ML-r2SCAN predicts that the neutral nitrogen vacancy in Ba6AuN in P-31m (N-rich) has an energy of formation of 2.06 eV.

ML-r²SCAN+rVV10 gives Rb2CeAg2Te4 in C2/m an estimated bandgap of 0.29 eV.

ML-RPBE gives the (100) facet of Hf3As3S in I-43m a ΔE_OH* (RPBE) of -0.79 eV.

ML-r2SCAN predicts that a-As16Ge20Se64 (remark: a learned potential made the glass) has a static relative permittivity ε_r of 8.7.

ML-r²SCAN+rVV10 predicts that BiK(OH)Cl in P21/m has a hole mass of 2.85 m0.

ML-r²SCAN+rVV10 gives the (321) facet of Na3Al3Sb4 in I-43d a surface formation energy of 0.59 J/m^2.

an ML model of a dielectric-dependent hybrid + SOC predicts that the Sr0.5Pb0.5HfO3/La0.5Y0.5ScO3 heterojunction (substrate: GdScO3(001)) (remark: this method failed a lab check) has a conduction band offset E_c(La0.5Y0.5ScO3) − E_c(Sr0.5Pb0.5HfO3) of 1.58 eV.

ML-r²SCAN+rVV10 gives Cu(001) on La2SiO5(100) (X1 oxyorthosilicate structure) (remark: this method failed a lab check) a separation work of 1.01 J/m^2.